* K3Na3Zr4CuB (Cmmm): ML-DFT (r2SCAN) average sound velocity 2.03 km/s